Machine-learning estimates, not calculations

| Compound | Method | Remark | Work of separation (WoS) [J/m²] |
|---|---|---|---|
| V₂AlC(0001) [P6₃/mmc] on an As₂Se₃(010) [P2₁/c] substrate | ML-predicted r2SCAN+rVV10 | this method failed a lab check: work of separation | 3.29 |